Estimated by a model fitted to DFT

cubic Sc2O3 in Ia-3, As on O's site next to interstitial Cu | surrogate HSE06 (remark: shallow levels aren't counted) | +7/+6 thermodynamic level below the CBM 4.76 eV
zinc-blende ZnS in No. 216, Ge-on-Zn substitution next to interstitial vanadium | ML-HSE06 (remark: shallow levels aren't counted) | (2+/1+) level's depth below the conduction band minimum 2.32 eV